Properties predicted by machine learning for known or invented materials.

ZrSe3 monolayer/Cu (100) by ML-r2SCAN+rVV10 with HSE06 band edges (remark: this method failed a lab check) → ΦBn 0.27 eV
arsenene monolayer/Ru (0001) by ML-r2SCAN+rVV10 with HSE06 band edges (remark: this method failed a lab check) → ΦBn 0.86 eV
BiOBr monolayer/VTe2 by ML-r2SCAN+rVV10 with HSE06 band edges (remark: this method failed a lab check) → ΦBn -0.01 eV
monolayer α-In2Se3 (octahedral In down) on As(01-12) by ML-r2SCAN+rVV10 with HSE06 band edges (remark: this method failed a lab check) → ΦBn -0.33 eV
SnSe monolayer/Ag (111) by ML-r2SCAN+rVV10 with HSE06 band edges (remark: this method failed a lab check) → ΦBn 0.69 eV
antimonene monolayer/Co (10-10) by ML-r2SCAN+rVV10 with HSE06 band edges (remark: this method failed a lab check) → ΦBn 0.90 eV
monolayer BiOI on Fe(100) by ML-r2SCAN+rVV10 with HSE06 band edges (remark: this method failed a lab check) → ΦBn -0.70 eV
monolayer WS2 on VN(100) by ML-r2SCAN+rVV10 with HSE06 band edges (remark: this method failed a lab check) → ΦBn 0.30 eV
h-BN monolayer/TaC (100) by ML-r2SCAN+rVV10 with HSE06 band edges (remark: this method failed a lab check) → ΦBn 2.00 eV
PtTe2 monolayer/Mg (0001) by ML-r2SCAN+rVV10 with HSE06 band edges (remark: this method failed a lab check) → ΦBn 0.85 eV
WS2 monolayer/Fe (110) by ML-r2SCAN+rVV10 with HSE06 band edges (remark: this method failed a lab check) → ΦBn 0.78 eV
WSSe monolayer (S side down)/Sn (100) by ML-r2SCAN+rVV10 with HSE06 band edges (remark: this method failed a lab check) → ΦBn 0.49 eV
MoSSe monolayer (S side down)/NiTe2 by ML-r2SCAN+rVV10 with HSE06 band edges (remark: this method failed a lab check) → ΦBn 0.40 eV
MoSSe monolayer (Se side down)/HfTe2 by ML-r2SCAN+rVV10 with HSE06 band edges (remark: this method failed a lab check) → ΦBn 1.21 eV
SnS monolayer/AuAl2 (111) by ML-r2SCAN+rVV10 with HSE06 band edges (remark: this method failed a lab check) → ΦBn 0.85 eV
monolayer MoSe2 on PtTe by ML-r2SCAN+rVV10 with HSE06 band edges (remark: this method failed a lab check) → ΦBn 1.01 eV
Bi2Te3 monolayer/Os (10-10) by ML-r2SCAN+rVV10 with HSE06 band edges (remark: this method failed a lab check) → ΦBn -0.48 eV
WSe2 monolayer/ZrSiS by ML-r2SCAN+rVV10 with HSE06 band edges (remark: this method failed a lab check) → ΦBn 1.35 eV
SnO monolayer/Nb2CS2 by ML-r2SCAN+rVV10 with HSE06 band edges (remark: this method failed a lab check) → ΦBn 3.14 eV
monolayer GaSe on 1T-TaS2 by ML-r2SCAN+rVV10 with HSE06 band edges (remark: this method failed a lab check) → ΦBn 1.79 eV
Bi2Se3 monolayer/As (0001) by ML-r2SCAN+rVV10 with HSE06 band edges (remark: this method failed a lab check) → ΦBn -0.67 eV
HfS2 monolayer/Ir (100) by ML-r2SCAN+rVV10 with HSE06 band edges (remark: this method failed a lab check) → ΦBn 0.67 eV
SnS monolayer/Ni (100) by ML-r2SCAN+rVV10 with HSE06 band edges (remark: this method failed a lab check) → ΦBn 0.69 eV
GaSe monolayer/Zr (0001) by ML-r2SCAN+rVV10 with HSE06 band edges (remark: this method failed a lab check) → ΦBn 1.60 eV
monolayer SnO on TiSe2 by ML-r2SCAN+rVV10 with HSE06 band edges (remark: this method failed a lab check) → ΦBn 3.02 eV
monolayer MoSSe (S side down) on Cd(0001) by ML-r2SCAN+rVV10 with HSE06 band edges (remark: this method failed a lab check) → ΦBn 0.17 eV
PdSe2 monolayer/Cu (111) by ML-r2SCAN+rVV10 with HSE06 band edges (remark: this method failed a lab check) → ΦBn 0.91 eV
InSe monolayer/NiTe2 by ML-r2SCAN+rVV10 with HSE06 band edges (remark: this method failed a lab check) → ΦBn 0.55 eV
monolayer MoTe2 on Pt(111) by ML-r2SCAN+rVV10 with HSE06 band edges (remark: this method failed a lab check) → ΦBn 0.85 eV
Sb2Te3 monolayer/Pb (111) by ML-r2SCAN+rVV10 with HSE06 band edges (remark: this method failed a lab check) → ΦBn -0.25 eV
WS2 monolayer/Ti2CCl2 by ML-r2SCAN+rVV10 with HSE06 band edges (remark: this method failed a lab check) → ΦBn 0.94 eV
α-In2Se3 monolayer (tetrahedral In down)/Al (110) by ML-r2SCAN+rVV10 with HSE06 band edges (remark: this method failed a lab check) → ΦBn 0.15 eV